Estimates from a network trained on simulations for real and hypothetical materials (not simulated directly).

Crystal, Space group, Case, Functional, Remark, Result
C₂₆H₂₀B₂Cl₂N₄O₄, "P1̄, No. 2", -, ML-HSE06, -, estimated bandgap energy 2.72 eV
W5C6, P63/mcm, (11-21) surface, ML-r²SCAN+rVV10, -, surface energy γ 3.75 J m⁻²
"Al₀.₈₇₅Ga₀.₁₂₅As₀.₈₁₂₅Sb₀.₁₈₇₅/Zn₀.₃₇₅Cd₀.₆₂₅S heterostructure, (001) orientation, at the in-plane lattice constant of GaP", -, -, ML-HSE06+SOC, this method failed a lab check, valence band offset (Al₀.₈₇₅Ga₀.₁₂₅As₀.₈₁₂₅Sb₀.₁₈₇₅ relative to Zn₀.₃₇₅Cd₀.₆₂₅S) 1.57 eV
TlKS, "Pnma, No. 62", vacancy on the S sublattice (V_S), ML-r²SCAN+rVV10 with HSE06 band edges, further charges may be stable, trap level E_t − E_v (0/+1) 1.10 eV
film of Pb(001) on LiYF₄(101), -, -, ML-r²SCAN+rVV10, this method failed a lab check, interface separation energy 0.24 J m⁻²
CaMgPdO₄, "C2/m, No. 12", -, ML-r²SCAN, -, estimated bandgap energy 1.52 eV
La₄CoMg, "F4̄3m, No. 216", -, ML-r²SCAN, -, formation energy from the elements -0.05 eV atom⁻¹
Ti₄CuGaC₂, "P6̄m2, No. 187", -, ML-r²SCAN, -, estimated bandgap energy 0.00 eV
"MgS₀.₈₁₂₅Te₀.₁₈₇₅/Cd₀.₃₇₅Mg₀.₆₂₅S heterostructure, (001) orientation, at the in-plane lattice constant of GaAs", -, -, ML-HSE06+SOC, this method failed a lab check, conduction band offset (Cd₀.₃₇₅Mg₀.₆₂₅S relative to MgS₀.₈₁₂₅Te₀.₁₈₇₅) -0.63 eV
In₄Te₃S₃, "P1, No. 1", (111̄) slab, ML-r²SCAN+rVV10, -, surface energy γ 0.48 J m⁻²
GaNb₄Ru, "P4̄3m, No. 215", (110) slab, ML-r²SCAN, -, surface energy γ 2.44 J m⁻²
Ho2O3, P-3m1, (0001) surface, ML-r²SCAN, -, surface energy γ 1.00 J m⁻²
Y₉Sb₄TeAs₃, "I4mm, No. 107", -, ML-r²SCAN, -, shear modulus 43.3 GPa
HgGaAsSe, "R3m, No. 160", "Hg-on-Ga antisite defect (Hg_Ga), under the most favorable growth conditions for the defect", ML-r²SCAN+rVV10 with HSE06 band edges, further charges may be stable, E_form (E_F at midgap) 0.97 eV
BaLaAlTiO6, F-43m, -, ML-r²SCAN, -, effective mass of holes 1.76 m_e
Sc₂B₃C, "Fmmm, No. 69", -, ML-r²SCAN, -, plasma energy 4.42 eV
MgNa₇O₈, "P3m1, No. 156", "H interstitial defect (Hᵢ), under the most favorable growth conditions for the defect", ML-r²SCAN with HSE06 band edges, further charges may be stable, E_form (E_F at midgap) 0.24 eV
Th2ScIn, Fm-3m, -, ML-PBEsol, -, bulk modulus B 66 GPa
ScAg₃Ga₂, "P6₃/mmc, No. 194", -, ML-r²SCAN, -, shear modulus 30.7 GPa
zirconium, "P6₃/mmc, No. 194", dilute limit of Sc doping, ML-r²SCAN, -, solution energy E_sol (elemental solute reference) -0.02 eV
Rh₂ZnGa₅, "P4₂/m, No. 84", -, ML-r²SCAN, -, estimated bandgap energy 0.00 eV
Cs₃Y₃AgMg₄GaSe₃S₉, "P1, No. 1", -, ML-r²SCAN, -, shear modulus 19.2 GPa
Mg₃Al₂N₄, "C2/c, No. 15", (110) slab, ML-r²SCAN, -, ionization potential (IP) 4.09 eV
a-Ge₂₃Te₅₆Se₂₁, -, -, ML-r²SCAN+D3, a learned potential made the glass, form. energy 0.00 eV atom⁻¹
Co₂Pd, "I4/mmm, No. 139", -, ML-r²SCAN, -, bulk modulus B 197 GPa
film of Ni(111) on NiSi(011), -, -, ML-r²SCAN+rVV10, this method failed a lab check, interface separation energy 3.81 J m⁻²
a-As₅₅Sb₉P₁₁S₂₅, -, -, ML-r²SCAN+rVV10, a learned potential made the glass, Young's modulus 25.4 GPa
P42/mnm CoF2(101) on Pnma Sn2S3(101), -, -, ML-r²SCAN+rVV10, this method failed a lab check, work of separation per unit area 0.38 J m⁻²
KCe2FeGe3O11, P-1, -, ML-r²SCAN+U and HSE06, -, static dielectric constant 12.3
amorphous Ti63Si37 oxide, -, -, ML-r²SCAN, a learned potential made the glass, zero-frequency dielectric constant 13.0
P-3m1 SiTe2(10-10) on P-3m1 BaMg2As2(0001), -, -, ML-r²SCAN+rVV10, this method failed a lab check, work of separation per unit area 0.55 J m⁻²
Al17O21N3, P1, S on N's site, ML-HSE06, further charges may be stable, trap level E_t − E_v (0/+1) 4.99 eV